* PdRh5 (space group P6/mmm), rhodium diffusion via vacancies, path: the easiest: ML-r2SCAN on a learned potential's paths migration barrier 1.51 eV
* CsSn2VBr8 (space group P-1): ML-r2SCAN+U+rVV10 estimated band gap 1.03 eV
* melt-quenched amorphous Lu0.4B0.23Si0.21Ge0.16O1.685: ML-r2SCAN+rVV10 (remark: a learned potential made the glass) formation energy -2.97 eV/atom
* CaSc3HfAu3Si4 (space group P63/mmc), neutral vacancy on the hafnium sublattice, hafnium chemical potential at its upper limit: ML-DFT-r2SCAN formation energy 3.07 eV
* CoNb8O9 (space group Pmmm), neutral O vacancy, O-rich: ML-DFT-r2SCAN formation energy 4.76 eV
* Imma Zn2SnO4(001) [spinel (100)] covered by F-43m ZnSe(110): ML-r2SCAN+rVV10 with HSE06 band edges valence offset (film less substrate) 1.51 eV
* (221) Ca6Eu2Y3Pb9 surface (space group Pm-3m): ML-DFT-r2SCAN work function 3.21 eV
* HgZnAsI (space group Pna21), neutral vacancy on the mercury sublattice, mercury chemical potential at its upper limit: ML-r2SCAN+rVV10 formation energy 1.40 eV
* CaCu2S2 (space group I41/amd): ML-DFT-r2SCAN estimated band gap 1.97 eV
* Ca2N/WSi2N4 monolayer: ML-r2SCAN+rVV10 with HSE06 band edges (remark: this method failed a lab check) electron barrier 0.20 eV
* P63mc BeS(10-10) [4H polytype] covered by Pmn21 Cu3PSe4(010): ML-r2SCAN+rVV10 with HSE06 band edges valence offset (film less substrate) 1.44 eV
* melt-quenched amorphous Ga0.31In0.29Ge0.22Zn0.18O1.52: ML-r2SCAN+rVV10 (remark: a learned potential made the glass) formation energy -1.81 eV/atom
* Ni4RhCu4 (space group I4/mmm): ML-DFT-r2SCAN (remark: without LO-TO splitting) highest zone-center phonon 289 cm-1
* barium tellurate (BaTeO4) (space group Cmcm), (100) facet: ML-DFT-r2SCAN ionization potential 5.94 eV
* P63mc AlN(10-10) on Fd-3m Y2Ti2O7(100): ML-r2SCAN+rVV10 (remark: this method failed a lab check) work of separation 1.89 J/m²
* copper(II) tantalate (CuTa2O6) (space group P21/c): ML-DFT-r2SCAN (remark: without LO-TO splitting) highest zone-center phonon 891 cm-1